Machine-learning estimates, not calculations

bulk 2H-WS2, I on S's site next to Zn on W's site / ML-predicted HSE06 / pair binding energy (I_S(+1) + Zn_W(-2) → I_S–Zn_W(-1)): 1.34 eV
β-Ga2O3, complex of Sn in place of one Ga atom and Ta substituting for Ga / ML-predicted HSE06 (remark: shallow levels aren't counted) / thermodynamic charge transition level (+2/+1) from the valence band: 3.46 eV
m-HfO2, Cu atom at an interstitial site next to interstitial Ni / ML-predicted HSE06 / pair binding energy for a Fermi level at the host's own trapped hole's level: -1.6 eV
wurtzite AlN, Sr_Al-Zr_Al pair / ML-HSE06 (remark: shallow levels aren't counted) / depth of the +1/0 level below the CBM: 4.79 eV
zinc-blende GaSb, single Ni interstitial as a nearest neighbour of an interstitial H atom / ML-estimated HSE06 (remark: shallow levels aren't counted) / ε(+1/-1) above the valence band maximum: 0.42 eV
zinc-blende InP, Ga on the P site next to a Si_In substitution / ML-HSE06 (remark: shallow levels aren't counted) / transition level for 0/-1 relative to the VBM: 0.85 eV
zinc-blende ZnTe, As on Zn's site next to interstitial Be / ML-estimated HSE06 / association energy for As_Zn(-1) + Be_i(+2) → As_Zn–Be_i(+1): 1.42 eV
2H-MoS2, 1NN complex of an empty Mo lattice site with the Sc_Mo substitutional defect / ML-predicted HSE06 (remark: shallow levels aren't counted) / energy of the -2/-3 transition below the conduction band bottom: 0.49 eV
zinc-blende CdTe (F-43m), Ag on Cd's site next to Ag on Cd's site / ML-predicted HSE06 / fixed-charge binding energy for Ag_Cd(-1) + Ag_Cd(0) → Ag_Cd–Ag_Cd(-1): 0.09 eV
bulk 2H-WSe2, F on the Se sublattice with a single Se vacancy as its nearest neighbour / ML-estimated HSE06 (remark: shallow levels aren't counted) / 0/-1 transition level relative to the CBM (downward): 0.36 eV
3C-SiC, complex of Pd occupying one C site and B substituting for C at nearest-neighbour separation / surrogate HSE06 / binding energy (positive if they attract) (B_C(-1) + Pd_C(0) → B_C–Pd_C(-1)): 0.49 eV
α-Al2O3, nearest-neighbour configuration of one N atom in place of a host O atom and interstitial Li / ML-HSE06 / pair binding energy (N_O(-1) + Li_i(+1) → N_O–Li_i(0)): 0.78 eV
diamond, complex of a Si_C substitution and interstitial Li / surrogate HSE06 / binding energy evaluated at mid-gap: 0.22 eV
baddeleyite (ZrO2), Ga_Zr substitutional defect next to substitutional S on the O site / surrogate HSE06 (remark: shallow levels aren't counted) / transition level above valence band (+5/+3): 1.04 eV
orthorhombic Si2N2O, As on Si's site next to Cd on Si's site / surrogate HSE06 / energy lowering upon pairing, As_Si(-1) + Cd_Si(-2) → As_Si–Cd_Si(-3): -0.89 eV
β-Si3N4, first-neighbour pair formed by the Be-on-Si substitution and Y at a site normally held by Si / ML-predicted HSE06 (remark: shallow levels aren't counted) / 0/-1 level below the conduction band minimum: 4.7 eV
cubic BN, substitutional In on the B site with the Mg-on-B substitution as its nearest neighbour / ML-estimated HSE06 / pair binding energy (In_B(0) + Mg_B(-1) → In_B–Mg_B(-1)): -0.23 eV
ZB GaAs, first-neighbour pair formed by the Te-on-As substitution and Mo substituting for Ga / surrogate HSE06 / complex binding energy, Mo_Ga(-1) + Te_As(+1) → Mo_Ga–Te_As(0): 0.68 eV
ZrSiO4 (I41/amd), Be on Zr's site next to Ga on Zr's site / ML-estimated HSE06 / binding energy of the complex formed via Be_Zr(-1) + Ga_Zr(-1) → Be_Zr–Ga_Zr(-2): 0.15 eV
Si (silicon), complex formed by a Cu interstitial defect and a vanadium interstitial defect / surrogate HSE06 hybrid DFT / association energy for Fermi level at the conduction band minimum (> 0 is attractive): 0.93 eV
α-quartz SiO2, substitutional Ba on the Si sublattice paired with a vacancy on the Si site / ML-predicted HSE06 / Fermi-level-dependent binding energy at the conduction band's bottom: -1.53 eV
cuprite Cu2O, nearest-neighbor pair of Ti in place of one Cu atom and an In atom occupying a Cu site / ML-predicted HSE06 (remark: shallow levels aren't counted) / position of the +2/+1 level above the VBM: 0.66 eV
hcp Co, Ni(Co) diffusing via V(Co) / ML-predicted r2SCAN / rate-limiting migration barrier: 0.81 eV
B4 ZnO, substitutional Mg on the Zn site with substitutional Ge on the Zn site as its nearest neighbour / ML-estimated HSE06 (remark: shallow levels aren't counted) / thermodynamic charge transition level (+1/0) from the valence band: 2.53 eV
tetragonal SrTiO3 (I4/mcm), Sc on Sr's site next to interstitial C / ML-predicted HSE06 / fixed-charge binding energy (q = +5): 0.81 eV
La2O3, Br(i)(-1), hexagonal / ML-HSE06 / migration barrier: 0.93 eV
hexagonal GaN, Hf_Ga-P_N pair / surrogate HSE06 / pair binding energy (Hf_Ga(+1) + P_N(0) → Hf_Ga–P_N(+1)): -0.22 eV
cubic Y2O3 (Ia-3), tellurium in place of one oxygen atom paired with a vacant yttrium site / ML-estimated HSE06 / binding energy (positive if they attract) (Te_O(0) + v_Y(-1) → Te_O–v_Y(-1)): 5.03 eV